Y3Co2Al5 (P4/mbm, #127) was studied in ML-r2SCAN, where its plasma frequency equals 2.12 eV.
Within ML-r2SCAN, AcPaC2 (R-3m, #166) is found to have an estimated band gap of 0.00 eV.
Within ML-r²SCAN+rVV10 with HSE06 band edges, cubic Au(110)/orthorhombic YScO3(110) (remark: this method failed a lab check) is found to have an electron barrier of 3.89 eV.
Within ML-r²SCAN+U, CaLaAs2O6 (Pm, #6) is found to have a shear modulus of 31.7 GPa.
Within ML-r2SCAN, BaRh2GaSi (P4/nmm, #129) is found to have a plasma frequency of 3.82 eV.
Within ML-r2SCAN, Y3Pd7Ga4 (C2/m) is found to have a shear modulus of 40.1 GPa.
V(110) on SrF2(110) (fluorite structure) was studied in ML-r²SCAN+rVV10 with HSE06 band edges, where its electron barrier equals 2.38 eV.
Ni7HfAs2 (I4/mmm) was studied in ML-r2SCAN, where its bulk modulus equals 179 GPa.